A fitted model's guesses for known or invented materials.

Crystal, Symmetry, System, Method, Remark, Result
rhombohedral TlErS₂, R-3m, temperature: 300, ML-r2SCAN+rVV10, -, "average lattice thermal conductivity κ_L at 300 K without isotope scattering (Boltzmann transport equation, r2SCAN) 2.1 W/m·K"
SrAlF5, P212121, -, ML-DFT-r2SCAN, -, electron band mass 0.5 m_0
YRh₂(110) on Bi(0001), -, -, ML-r2SCAN+rVV10, this method failed a lab check, interface separation energy 2.1 J m-2
cubic CrRuGe, F-43m, -, ML-DFT-HSE06, -, estimated band-gap energy 0.0 eV
monoclinic Ti₇Zn₃₂FeO₄₀, Cm, "neutral v_O, oxygen-rich environment", ML-DFT-r2SCAN, -, formation energy 4.1 eV
monoclinic Ca₂Mn(BO₃)₂, C2/m, -, ML-DFT-HSE06, -, estimated band-gap energy 4.8 eV
tetragonal SrCa₃H₈, P-42m, -, ML-DFT-r2SCAN, -, hole effective mass 1.2 m_0
orthorhombic Ti₂SnO₆, Pnnm, -, ML-DFT-r2SCAN, -, static dielectric constant 76
monoclinic AuSi₇O₁₆, C2, (100) face, ML-r2SCAN+U, -, specific surface energy 1.4 J m-2
KNbO₃/KₓAg₁₋ₓTaO₃ (x = 0.5) on a (001) LaAlO₃ substrate, -, -, an ML model of a dielectric-dependent hybrid+SOC, this method failed a lab check, valence band step from K₀.₅Ag₀.₅TaO₃ to KNbO₃ -0.5 eV
BL ZrTe₃, -, -, ML-r2SCAN+rVV10, this method failed a lab check, separation work 0.38 J m-2
triclinic C₇H₁₂Li₂O₁₁S, P-1, "(1-10) face, from the bulk band edges", ML-r2SCAN+rVV10, -, ionization energy 5.7 eV